Rough figures, taken from calculations and perturbed at random

orthorhombic Si2N2O, F_O-V_Si complex
functional: approximate HSE06
position of the -1/-2 level above the VBM: 2.84 eV

α-Al2O3, Ga in place of one Al atom paired with an O interstitial
functional: approximate HSE06
+1/0 ionization level above the VBM: 1.5 eV

HfZrO4 (space group Pc), substitutional Al on the Hf sublattice next to a Ta atom occupying a Hf site, an ordered alloy
functional: approximate HSE06
position of the -1/-2 level above the VBM: 5.41 eV

monoclinic HfO2 (space group P21/c), Ca on the Hf sublattice as a nearest neighbour of F on the O sublattice
functional: approximate HSE06
remark: at or just beyond a band edge in HSE06
thermodynamic -1/-2 level above the valence band: 5.82 eV

rhombohedral LaAlO3, N on the O sublattice directly beside the Si_Al substitutional defect
functional: approximate HSE06
remark: N_O–Si_Al(+5) may not be converged
thermodynamic charge transition level (+5/+4) from the valence band: -0.06 eV

4H-SiC (space group P63mc), nearest-neighbour configuration of the C vacancy and a single B atom replacing Si
functional: approximate HSE06
+1/0 ionization level above the VBM: 2.04 eV

monoclinic ZrO2, N atom occupying an O site next to Ta at a Zr site
functional: approximate HSE06
E(+5/+3) − E_VBM: 1.27 eV

diamond cubic Si, Se-on-Si substitution and a single Ge atom replacing Si side by side
functional: approximate HSE06
ε(+1/0) − E_V: 0.77 eV